# Approximate values from a learned model for materials that may not exist (not first-principles results)

When C2HF5 [P21/c] is calculated with ML-DFT-HSE06, the estimated Eg (with SOC) is 8.9 eV.